formula	space group	system	theory	result
Ti3V2Se8	#14	-	ML-PBEsol + SOC	resistivity at 300 K 187 μΩ cm
Cu4SnTe4	#164	(10-10) surface plane	an ML model of the study of adsorption in HSE06+D4 (starting from r2SCAN's structures)	adsorption energy of H by HSE06+D4 0.13 eV